Surrogate-model predictions for possibly hypothetical materials:

formula; symmetry; method; result
TlNb3(PO4)6; R3; ML-r2SCAN meta-GGA; estimated band gap volume deformation potential -3.29 eV
Zr2Cu; C2/m; ML-r2SCAN meta-GGA; bulk resistivity × electron mean free path 17.0 ×10⁻¹⁶ Ω m²
C4H9O; P21/c; ML-HSE06 hybrid DFT; estimated Eg^dir 7.56 eV
Mn2AgLaO6; Pmc2_1; ML-r²SCAN+U; magnetic transition temperature (MFA) 116 K
La11Mg6Ga3SbRh; Cm; ML-r2SCAN meta-GGA; figure of merit ρλ along the optimal transport axis 34.7 ×10⁻¹⁶ Ω m²
LaKSiSe4; P2_1; ML-r²SCAN+rVV10 and r²SCAN; energy-harvesting figure of merit FOM_max 0.85 GPa
Pt2Ni2Ga2InLa3; Amm2; ML-r2SCAN meta-GGA; C44 31.0 GPa
Ba4B2IrO10; R-3; ML-r2SCAN meta-GGA; n_max − n_min 0.078
Bi2Co2Y; P4/nmm; ML-r2SCAN meta-GGA; mean imaginary part of the interband dielectric function from 800 to 2500 nm 27.2
LiMnC2O6; P-1; ML-r²SCAN+U shifted to the HSE06 gap; ideal solar cell efficiency η (thickness L = 0.5 μm, direct absorption) 1.8 %
In2CrHf; Cmmm; ML-r2SCAN meta-GGA; absolute spin polarisation at the Fermi level 0.4 %
Y2LaTe3; P-3m1; ML-r²SCAN+rVV10; R at λ = 650 nm 43.7 %